Rb2CaP4O12 (P-1)
functional: ML-r²SCAN
elastic constant C13: 19 GPa

Ba4Ca6Al3Ga7 (P2_1/m)
functional: ML-r²SCAN
elastic constant C12: 19 GPa

BaSe3(001) (P-42_1m) on a CaAgP(10-10) (P-62m) substrate
functional: ML-r²SCAN+rVV10 with HSE06 band edges
conduction-band offset (film minus the substrate): 0.2 eV

Li2PbBaCl8 (P-1)
functional: ML-r²SCAN+rVV10
DOS effective mass md* of the conduction band: 1.6 m_0